Surrogate-model predictions

tetragonal Mn2Au(103) on orthorhombic Gd3NbO7(111)
functional: ML-estimated r2SCAN+rVV10
remark: this method failed a lab check: work of separation
work of separation W_sep: 1.8 J m-2

hexagonal NbB2(0001) on hexagonal Ho(10-11)
functional: ML-estimated r2SCAN+rVV10
work of separation W_sep: 4.22 J m-2

bcc V(100) on cubic BaS(100)
functional: ML-estimated r2SCAN+rVV10
remark: this method failed a lab check: work of separation
work of separation W_sep: 1.08 J m-2

Heusler Co2FeSi(100) on bcc Ta(110)
functional: ML-estimated r2SCAN+rVV10
work of separation W_sep: 4.94 J m-2

tetragonal Ba2ZnN2(101) on trigonal SrMg2N2(0001)
functional: ML-estimated r2SCAN+rVV10
work of separation W_sep: 0.78 J m-2

cubic SrTiO3(110) on palmierite-type Sr3V2O8(01-12)
functional: ML-estimated r2SCAN+rVV10
work of separation W_sep: 1.3 J m-2

trigonal ZrTe2(0001) on β-W(111)
functional: ML-estimated r2SCAN+rVV10
work of separation W_sep: 2.23 J m-2

cubic FeCo(110) on hexagonal LiPd(10-10)
functional: ML-estimated r2SCAN+rVV10
work of separation W_sep: 3.77 J m-2

P4/mmm FePt(001) on P4/mmm Sr2Nb5O9(001)
functional: ML-estimated r2SCAN+rVV10
work of separation W_sep: 1.98 J m-2

Pmn21 AgCd2GaS4(100) on R-3m KLuS2(0001)
functional: ML-estimated r2SCAN+rVV10
work of separation W_sep: 0.43 J m-2

MoB2(01−12) covered by Y(0001)
functional: ML-estimated r2SCAN+rVV10
remark: this method has passed no lab check, and failed one on pairs that react
work of separation W_sep: 3.59 J m-2

fcc Cu(100) on orthorhombic BaAu2P4(001)
functional: ML-estimated r2SCAN+rVV10
remark: this method failed a lab check: work of separation
work of separation W_sep: 2.14 J m-2